Estimates, from a fitted model

# ML-estimated relative permittivity; ML-estimated highest Γ-point phonon frequency [cm⁻¹]; ML-estimated forbidden gap [electronvolts]; ML-estimated volume per atom [Å³]
Mg₀.₉₃Cd₀.₀₇S: 16.4, 333, 4.72, 17.87
Cs10Ge2O8.91H0.09: 9.8, 762, 3.24, 25.8
Cu₀.₄Hg₀.₆O: 10.6, 639, 1.56, 14.09
Cl15Cs3K4Tc2: 6.1, 330, 2.16, 30.3
Bi0.84Y0.16VO4: 33.0, 922, 2.67, 13.74
Ag₀.₉₉K₀.₀₁As₃H₂O₉: 8.5, 1767, 3.24, 11.74
B₀.₂₉Y₀.₇₁VO₄ (I4₁/amd, tetragonal): 10.9, 1097, 3.38, 12.55
Li2CaGe0.97Si0.03O4: 10.1, 775, 5.99, 10.87
AgTa₀.₁Nb₀.₉O₃: 205, 797, 2.79, 12.23
HfMgO₈Ta₂: 22.0, 878, 4.63, 11.49
LiMg₀.₈Zn₀.₂PO₄: 7.3, 1158, 7.58, 10.08
S₇TaTb₃: 22.1, 410, 1.55, 20.7
GeO₅Pr₂: 14.0, 794, 4.95, 15.15
Cd₂La₂S₅: 18.0, 334, 2.55, 24.3
Cd₀.₀₂₀₅Ni₀.₄₉₂₅Fe₂.₄₆₂O₄: 17.2, 677, 1.98, 10.26
SrMg7B4O14: 8.3, 1307, 6.60, 9.99